Estimates for ideal, clean interfaces

compound, functional, remark, work of separation W_sep [J m⁻²]
nickel nitride (0001) [P6322]/rhodium monotelluride (10-10) [P63/mmc] interface, ML-estimated r2SCAN+rVV10, -, 2.3
Fm-3m LaH2(110) on P42/mnm SnO2(110), ML-estimated r2SCAN+rVV10, this method failed a lab check: work of separation, 2.3
lanthanum aluminate (0001) [R-3c]/lithium peroxide (0001) [P63/mmc] interface, ML-estimated r2SCAN+rVV10, -, 1.2
Mn2Au (110) [I4/mmm]/titanium disilicide (001) [Fddd] interface, ML-estimated r2SCAN+rVV10, -, 3.4